Surrogate-model predictions

Formula; Functional; Remark; Work of separation [J m⁻²]
P42/mnm TaO2(100) on P63/m Nb3Se4(10-10); ML-estimated r2SCAN+rVV10; -; 1
tetragonal PbClF(001) grown on loellingite FeAs2(101); ML-estimated r2SCAN+rVV10; -; 0.7
rock-salt HoAs(100) grown on sodalite-type Ca4Al6O13(100); ML-estimated r2SCAN+rVV10; this method failed a lab check: work of separation; 1
Pm-3m Cu3Au(100) on Fm-3m Pd(100); ML-estimated r2SCAN+rVV10; -; 4
cubic ZrRu(110) grown on hexagonal TaSi2(10-11); ML-estimated r2SCAN+rVV10; -; 4.2
CsCl-type ThTe(100) grown on bcc Ra(110); ML-estimated r2SCAN+rVV10; -; 1.2
TaN(10-11) (P-6m2) grown on hexagonal Zr5Si3(10-10); ML-estimated r2SCAN+rVV10; -; 3.8
tetragonal Nb5Se4(110) grown on orthorhombic ScGe(111); ML-estimated r2SCAN+rVV10; -; 1.3
cubic Ni3Ge(111) grown on hexagonal Cr2AlC(0001); ML-estimated r2SCAN+rVV10; -; 4.8
cubic Mo3Si(110) grown on hexagonal Hf5Al3N(10-10); ML-estimated r2SCAN+rVV10; -; 4.2
cubic PbSe(100) grown on cubic YNiBi(100); ML-estimated r2SCAN+rVV10; -; 1.5
Fm-3m Cu(111) on Pnma Co2Si(101); ML-estimated r2SCAN+rVV10; -; 3.8
L12 CuAu3(100) grown on cubic Sc3InN(100); ML-estimated r2SCAN+rVV10; -; 3
loellingite FeAs2(101) grown on tetragonal Ba2SnO4(001); ML-estimated r2SCAN+rVV10; -; 0.7
R-3m PtTe(0001) on P-3m1 Ta2C(10-10); ML-estimated r2SCAN+rVV10; -; 2.6
hcp Er(0001) grown on tetragonal NbAs(103); ML-estimated r2SCAN+rVV10; -; 3
La(001)/Nb-terminated aluminium diboride-type NbB2(0001); ML-estimated r2SCAN+rVV10; this method has passed no lab check, and failed one on pairs that react; 2.9
hexagonal YB2(11-20) grown on cubic InP(100); ML-estimated r2SCAN+rVV10; this method failed a lab check: work of separation; 2.3
monoclinic ZrTe3(001) grown on orthorhombic LaRh(010); ML-estimated r2SCAN+rVV10; -; 1.6
CaCu5-type ThIr5(10-10) grown on orthorhombic Y4C5(110); ML-estimated r2SCAN+rVV10; -; 3.1
Pmmn Cu3Al(021) on P63/mmc Tm(0001); ML-estimated r2SCAN+rVV10; -; 3.2
B2 HoRh(111) grown on cubic Ir(111); ML-estimated r2SCAN+rVV10; -; 4.2
cubic CaO(100) grown on fluorite ThO2(111); ML-estimated r2SCAN+rVV10; -; 0.9
Fm-3m Ag(110) on Im-3m Fe(100); ML-estimated r2SCAN+rVV10; -; 2.5
I4/mmm ZrH2(101) on Cmcm BaZnOS(110); ML-estimated r2SCAN+rVV10; this method failed a lab check: work of separation; 1.8
Fd-3m YNi2(111) on Fm-3m La(111); ML-estimated r2SCAN+rVV10; -; 2.5
P-3m1 SiTe2(0001) on Pm-3n Mo3Si(110); ML-estimated r2SCAN+rVV10; -; 3.1
fcc Ag(100) grown on cubic CoGa(110); ML-estimated r2SCAN+rVV10; -; 2.3
Pnma SrNbO3(101) on Fm-3m Ir(100); ML-estimated r2SCAN+rVV10; -; 3.2
CsCl-type HoHg(100) grown on cubic LaTe(100); ML-estimated r2SCAN+rVV10; -; 1.5
cubic CdS(110) grown on cubic Na2S(111); ML-estimated r2SCAN+rVV10; -; 0.4
L21 Co2FeAl(100) grown on sulvanite-type Cu3TaTe4(100); ML-estimated r2SCAN+rVV10; this method failed a lab check: work of separation; 2.2